Machine-learning estimates, not calculations

Fd-3m ZnFe2O4(100) on Pnma CuSbS2(001) by ML-estimated r2SCAN+rVV10 → work of separation 1.26 J/m²
orthorhombic InS(101) on cubic Li₂Te(111) by ML-estimated r2SCAN+rVV10 → work of separation 0.55 J/m²
orthorhombic CaTi₂O₄(021) on tetragonal Ca₄P₂O(110) by ML-estimated r2SCAN+rVV10 (remark: this method failed a lab check: work of separation) → work of separation 1.64 J/m²
tetragonal ZrAl₃(001) on tetragonal MnPt(001) by ML-estimated r2SCAN+rVV10 → work of separation 4.54 J/m²
Pnnm PtGe2(110) on I4/mmm Cs2HgO2(101) by ML-estimated r2SCAN+rVV10 (remark: this method failed a lab check: work of separation) → work of separation 0.34 J/m²
cubic Cu₂O(111) on rhombohedral SnSb₂Te₄(0001) by ML-estimated r2SCAN+rVV10 → work of separation 0.64 J/m²
Cmcm NiB(110) on Fm-3m PtIn2(111) by ML-estimated r2SCAN+rVV10 → work of separation 2.34 J/m²
trigonal AgScSe₂(10-12) on orthorhombic ScAlN₂(010) [wurtzite (10-10)] by ML-estimated r2SCAN+rVV10 → work of separation 1.34 J/m²
orthorhombic Ta₅B₆(010) on cubic Pd(110) by ML-estimated r2SCAN+rVV10 → work of separation 5.17 J/m²
I4/mcm Ta2Si(101) on Fm-3m HfN(100) by ML-estimated r2SCAN+rVV10 → work of separation 3.2 J/m²
tetragonal ThSiO₄(100) on rhombohedral LiRhO₂(0001) by ML-estimated r2SCAN+rVV10 → work of separation 0.83 J/m²
cubic CoSi₂(111) on hexagonal InGaO₃(0001) by ML-estimated r2SCAN+rVV10 (remark: this method failed a lab check: work of separation) → work of separation 1.8 J/m²